Predictions of a model fitted to DFT for materials that may not exist (not simulated directly).

ML-r2SCAN+rVV10 with HSE06 band edges predicts that the monoclinic TaAs₂(201̄)/monoclinic Nb₂O₅(100) interface (remark: this method failed a lab check) has an electron Schottky barrier of 0.40 eV.
ML-r2SCAN+rVV10 with HSE06 band edges gives the β′-NbRu(101)/trigonal CaMg₂As₂(101̄1) interface (remark: this method failed a lab check) an electron Schottky barrier of 0.55 eV.